Neural-network predictions for materials that may not exist

When amorphous Al₂O₃ with a crystalline Mo₃WC₄ metal gate is calculated with ML-DFT-r2SCAN (remark: a learned potential made the glass), the unrelaxed W_sep is 0.9 J/m^2.

We ran ML-DFT-r2SCAN on the (001) surface of GePdSc [Pnma] and found that its work function φ is 3.9 eV.